Machine-learning estimates, not calculations

compound  space group  case  theory  result
4H-SiC  -  Sb on C's site next to a vacancy of Si  ML-estimated HSE06  binding energy of the complex formed via Sb_C(+1) + v_Si(-2) → Sb_C–v_Si(-1) 4.7 eV
monoclinic ZrO2  -  N interstitial next to Mg occupying one Zr site  ML-HSE06  Fermi-level-dependent binding energy at mid-gap 1.18 eV
alpha-quartz SiO2  P3221  Be substituting for Si paired with substitutional Cu on the Si sublattice  ML-predicted HSE06  binding energy (positive if they attract) (Be_Si(-2) + Cu_Si(-3) → Be_Si–Cu_Si(-5)) -2.95 eV
α-Al2O3  -  Fe on Al's site next to Mo on Al's site  estimated HSE06  charge-conserving binding energy for Fe_Al(0) + Mo_Al(+1) → Fe_Al–Mo_Al(+1) 0.2 eV